triclinic Ag4SmLaRb2Cl12 (P-1) by ML-r2SCAN+rVV10 → 11 component of the elastic stiffness tensor in Voigt notation 36 GPa
C16H14FeN6Sn4 (P-1) by ML-r2SCAN+rVV10 → 11 component of the elastic stiffness tensor in Voigt notation 40 GPa
YSc5Ag4 (P4/mmm) by ML-r2SCAN → 11 component of the elastic stiffness tensor in Voigt notation 104 GPa
orthorhombic HfSr14Si7Ge15 (Pmmn) by ML-r2SCAN → 11 component of the elastic stiffness tensor in Voigt notation 92 GPa
rhombohedral Na2RuO6H6 (R-3) by ML-r2SCAN+rVV10 → 11 component of the elastic stiffness tensor in Voigt notation 84 GPa
orthorhombic PtAsF5 (Pbcm) by ML-r2SCAN+rVV10 → 11 component of the elastic stiffness tensor in Voigt notation 35 GPa
orthorhombic GaBe2PN4 (Pmn21) by ML-r2SCAN → 11 component of the elastic stiffness tensor in Voigt notation 465 GPa
TaNbV2CuC8 (P-1) by ML-r2SCAN → 11 component of the elastic stiffness tensor in Voigt notation 498 GPa
orthorhombic copper barium tin sulfide (I222) by ML-r2SCAN+rVV10 and r2SCAN → 11 component of the elastic stiffness tensor in Voigt notation 75 GPa
HgMg2Te2O (Cmc21) by ML-r2SCAN+rVV10 and r2SCAN → 11 component of the elastic stiffness tensor in Voigt notation 75 GPa
tetragonal xenon dichloride (I4/mmm) by ML-r2SCAN+rVV10 → 11 component of the elastic stiffness tensor in Voigt notation 17 GPa
tetragonal Hg-Sr-La compound HgSr14La (P4/mmm) by ML-r2SCAN → 11 component of the elastic stiffness tensor in Voigt notation 22 GPa
hexagonal uranium cobalt boride UCo3B2 (P6/mmm) by ML-r2SCAN → 11 component of the elastic stiffness tensor in Voigt notation 437 GPa
tetragonal Si5Cu3 (P4/mmm) by ML-r2SCAN → 11 component of the elastic stiffness tensor in Voigt notation 176 GPa
orthorhombic La2Cu4Si2B2Pd3Rh5 (Pmm2) by ML-r2SCAN → 11 component of the elastic stiffness tensor in Voigt notation 260 GPa
rhombohedral yttrium hafnium scandium nitride Y4Hf3Sc3N9 (R3) by ML-r2SCAN → 11 component of the elastic stiffness tensor in Voigt notation 373 GPa
monoclinic KGdNO3Cl3 (P21/c) by ML-r2SCAN → 11 component of the elastic stiffness tensor in Voigt notation 39 GPa
tetragonal Y-Zr-Ru compound YZr2Ru3 (P4/mmm) by ML-r2SCAN → 11 component of the elastic stiffness tensor in Voigt notation 321 GPa
cubic iridium trisilicide (Im-3) by ML-r2SCAN → 11 component of the elastic stiffness tensor in Voigt notation 234 GPa
orthorhombic gallium telluride Ga6Te7 (Pma2) by ML-r2SCAN+rVV10 → 11 component of the elastic stiffness tensor in Voigt notation 72 GPa
orthorhombic Tl2La3Te6As2 (Pnma) by ML-r2SCAN → 11 component of the elastic stiffness tensor in Voigt notation 62 GPa
PrCoSi3 (Cmmm) by ML-r2SCAN → 11 component of the elastic stiffness tensor in Voigt notation 225 GPa
orthorhombic barium yttrium gallium telluride Ba2YGaTe5 (Cmc21) by ML-r2SCAN+rVV10 and r2SCAN → 11 component of the elastic stiffness tensor in Voigt notation 70 GPa
tetragonal Pd3Sc9Zr5Mg3N5 (P4/mmm) by ML-r2SCAN → 11 component of the elastic stiffness tensor in Voigt notation 219 GPa
orthorhombic As9H10NO9Ho (Pma2) by ML-r2SCAN+rVV10 → 11 component of the elastic stiffness tensor in Voigt notation 51 GPa
tetragonal AgBa7Sb2O2 (I4/mmm) by ML-r2SCAN+rVV10 → 11 component of the elastic stiffness tensor in Voigt notation 65 GPa
PdRh3Al4 (P4/mmm) by ML-r2SCAN → 11 component of the elastic stiffness tensor in Voigt notation 317 GPa
orthorhombic barium aluminum tin oxide Ba3Al2SnO8 (Pnna) by ML-r2SCAN+U → 11 component of the elastic stiffness tensor in Voigt notation 168 GPa
Zr5Mg3 (P4/mmm) by ML-r2SCAN → 11 component of the elastic stiffness tensor in Voigt notation 127 GPa
tetragonal Ca-Rh-Ir-Sn compound Ca2RhIr3Sn4 (P-4m2) by ML-r2SCAN → 11 component of the elastic stiffness tensor in Voigt notation 142 GPa
hexagonal iridium monoboride (P63/mmc) by ML-r2SCAN → 11 component of the elastic stiffness tensor in Voigt notation 484 GPa
Ta7Cr4Ga13Fe18 (R-3m) by ML-r2SCAN → 11 component of the elastic stiffness tensor in Voigt notation 292 GPa